Estimates for ideal, clean interfaces

| crystal | method | remark | result |
|---|---|---|---|
| Au(001) on a NbN(110) substrate | ML-r2SCAN+rVV10 | this method has passed no lab check, and failed one on pairs that react | ideal work of separation (W_sep) 2.54 J/m² |
| tetragonal Gd2BiO2(101)/cubic TbHg(100) interface | ML-r2SCAN+rVV10 | - | separation work 2.16 J/m² |
| cubic Ac(111)/cubic ZrRu(110) interface | ML-r2SCAN+rVV10 | - | separation work 2.53 J/m² |
| cubic Rh2P(110)/cubic ZrRh3(111) interface | ML-r2SCAN+rVV10 | - | separation work 3.78 J/m² |